Values estimated by a neural network for possibly hypothetical materials (not first-principles results).

At the ML-r2SCAN+rVV10 level, C9H13N3O4 [#3] shows a conduction-band effective mass of 8.1 m₀.
At the ML-DFT-r2SCAN level, SeCdP14 [#62] shows a conduction-band effective mass of 1.10 m₀.
According to ML-DFT-r2SCAN, La2ScAsO7 [#74] has a conduction-band effective mass of 0.69 m₀.
At the ML-DFT-r2SCAN level, CuPtF4 [#7] shows a conduction-band effective mass of 7.0 m₀.
According to ML-DFT-r2SCAN, AgSbF6 [#14] has a conduction-band effective mass of 0.63 m₀.
According to ML-r2SCAN+U, Li3Ni2SbS6 [#12] has a conduction-band effective mass of 1.10 m₀.
According to ML-DFT-r2SCAN, GaSiCN [#156] has a conduction-band effective mass of 0.29 m₀.
At the ML-r2SCAN+U+rVV10 level, Fe2ReCl8 [#12] shows a conduction-band effective mass of 12.6 m₀.
According to ML-DFT-r2SCAN, Ca2Cu2Te3 [#166] has a conduction-band effective mass of 0.48 m₀.
At the ML-DFT-r2SCAN level, GdIn3O6 [#164] shows a conduction-band effective mass of 0.273 m₀.
At the ML-DFT-r2SCAN level, Li6SbS5At [#36] shows a conduction-band effective mass of 0.77 m₀.
According to ML-r2SCAN+rVV10, Hg4SiSe6 [#21] has a conduction-band effective mass of 0.085 m₀.
According to ML-r2SCAN+rVV10, C32H26N2O2S4 [P-1] has a conduction-band effective mass of 5.6 m₀.
At the ML-DFT-r2SCAN level, Ca2ErCeO6 [#14] shows a conduction-band effective mass of 42 m₀.
At the ML-r2SCAN+U level, MnMoF6 [#163] shows a conduction-band effective mass of 22.7 m₀.
According to ML-r2SCAN+rVV10, Ge6H10S2 [P21/c] has a conduction-band effective mass of 0.70 m₀.
At the ML-r2SCAN+rVV10 level, C11H12AgBrAs2 [P-1] shows a conduction-band effective mass of 2.9 m₀.
At the ML-DFT-r2SCAN level, Ba9Cu3C3NO16 [#143] shows a conduction-band effective mass of 1.29 m₀.
According to ML-DFT-r2SCAN, BaGa2Bi2O7 [#2] has a conduction-band effective mass of 1.18 m₀.
According to ML-DFT-r2SCAN, V3CrGaSe2S6 [#1] has a conduction-band effective mass of 4.3 m₀.
At the ML-r2SCAN+rVV10 level, Rb3HTe [#221] shows a conduction-band effective mass of 0.48 m₀.
At the ML-r2SCAN+U level, CaCrF5 [C2/c] shows a conduction-band effective mass of 1.97 m₀.
According to ML-r2SCAN+rVV10, K3C6Se2I3N4 [#12] has a conduction-band effective mass of 1.42 m₀.
According to ML-DFT-r2SCAN, SnSbF5 [Cc] has a conduction-band effective mass of 1.25 m₀.